These calculated values have been blurred a little, so none is exact

With approximate r2SCAN, we obtain for the 0 state of S interstitial in AlAs (zinc-blende) a migration enthalpy (in all three dimensions) of 0.58 eV.
With approximate r2SCAN, we obtain for the F interstitial in charge state -1 in bixbyite In2O3 a migration barrier (in all three dimensions) of 1.53 eV.
Calculations on interstitial hafnium diffusion in BAs (F-43m) (zinc-blende, charge +2) with approximate r2SCAN yield a migration barrier (in all three dimensions) of 2.71 eV.
With approximate HSE06, we obtain for P migration by the interstitial mechanism in YOF (R-3m) (rhombohedral, charge -1) a migration barrier (in all three dimensions) of 1.66 eV.
With approximate r2SCAN, we obtain for In on the Hf site paired with a Hf vacancy with charge -5 in polar orthorhombic HfO2 (remark: The guest and the vacancy have formal charges of one sign, so they may repel, and be kept together only by the definition; The r2SCAN search in 96 sites also met a path whose top is at only about 2.2 eV) a kinetic barrier to long-range diffusion (within the (0 1 0) plane) of 3.08 eV.